Compound  Symmetry  Method  Valence band maximum below the vacuum level [eV]
(011̄2)-oriented LiLuO₂ surface  R3̄m, #166  ML-r2SCAN meta-GGA  5.0